Estimates for ideal, clean interfaces

{"formula": "CuAl2(101)/Xe(111) stack", "xc": "estimated r2SCAN+rVV10", "remark": "this method failed a lab check: work of separation", "work of separation [J/m^2]": 0.19}
{"formula": "Pnma Ir2Si(001) on P6222 NbSi2(10-11)", "xc": "estimated r2SCAN+rVV10", "work of separation [J/m^2]": 4.02}
{"formula": "Rh(111)/hexagonal CdS(0001)A stack", "xc": "estimated r2SCAN+rVV10", "remark": "this method failed a lab check: work of separation", "work of separation [J/m^2]": 2.04}
{"formula": "NiAl(110) on LiCl(001) (rock salt structure)", "xc": "estimated r2SCAN+rVV10", "remark": "this method failed a lab check: a work of adhesion's change between two substrates", "work of separation [J/m^2]": 0.27}